{"compound": "crystalline molybdenum monocarbide/amorphous hafnium silicate gate stack", "method": "ML-r²SCAN", "remark": "a learned potential made the glass", "unrelaxed Wad [J/m2]": 0.88}
{"compound": "CaNiO₂ (calcium nickel oxide)", "space_group": "P3₁21", "method": "ML-r²SCAN", "direction-averaged phonon thermal conductivity of the isotopically pure crystal at 300 K from the Boltzmann transport equation with r2SCAN [W/(m·K)]": 4.6}
{"compound": "Hf₃Ta/amorphous alumina gate stack", "method": "ML-r²SCAN", "remark": "a learned potential made the glass", "unrelaxed Wad [J/m2]": 3.98}
{"compound": "In₀.₈₇₅Ga₀.₁₂₅P/In₀.₅₆₂₅Al₀.₃₁₂₅Ga₀.₁₂₅As interface, coherently strained to (001)-oriented InP", "method": "ML-HSE06+SOC", "remark": "this method failed a lab check", "ΔEc (In₀.₅₆₂₅Al₀.₃₁₂₅Ga₀.₁₂₅As relative to In₀.₈₇₅Ga₀.₁₂₅P) [eV]": -0.03}
{"compound": "TlBeCl₃ (thallium beryllium chloride)", "space_group": "C2/m", "method": "ML-r2SCAN+rVV10", "valence-band hole effective mass [m₀]": 1.97}
{"compound": "intermetallic NiSn₂Zn₃", "space_group": "P4/mmm", "method": "ML-r²SCAN", "bulk modulus B0 [GPa]": 85}
{"compound": "La3Sc4BiO12", "space_group": "P-42m", "method": "ML-DD-RSH-CAM with spin-orbit coupling", "estimated band gap [eV]": 4.85}
{"compound": "Be₂B₂O₅", "space_group": "P2₁", "system": "(100) surface plane, from the bulk band edges", "method": "ML-r²SCAN", "IP [eV]": 8.25}
{"compound": "Ni9GaBa2", "space_group": "P4/mmm", "method": "ML-r²SCAN", "modulus of elasticity in shear [GPa]": 36.8}
{"compound": "intermetallic YScNi₂Zn", "space_group": "Imm2", "method": "ML-r²SCAN", "bulk modulus B0 [GPa]": 102}
{"compound": "SrTiGaGe₆As₃", "space_group": "P2₁/m", "method": "ML-r²SCAN", "heat of formation [eV atom⁻¹]": -0.37}
{"compound": "CaLa2Sc", "space_group": "R-3m", "method": "ML-r²SCAN", "ωp [eV]": 2.33}
{"compound": "Zn₂(AlO₃)(OH)", "space_group": "P2₁", "method": "ML-r²SCAN", "valence-band hole effective mass [m₀]": 3.7}
{"compound": "crystalline W₃Ta/amorphous alumina gate stack", "method": "ML-r²SCAN", "remark": "a learned potential made the glass", "unrelaxed Wad [J/m2]": 2.79}
{"compound": "silver zinc phosphate", "space_group": "P2₁/c", "system": "N incorporated on the O sublattice, in the growth regime where the defect forms most readily", "method": "ML-r2SCAN with HSE06 band edges", "remark": "further charges may be stable", "defect formation energy at mid-gap [eV]": 4.11}
{"compound": "HfO₂-Ta₂O₅-Al₂O₃ glass (molar ratio 74.2:22:3.8)", "method": "ML-r2SCAN with HSE06's shift", "remark": "a learned potential made the glass; this method failed a lab check", "estimated optical band gap (Tauc) [eV]": 4.92}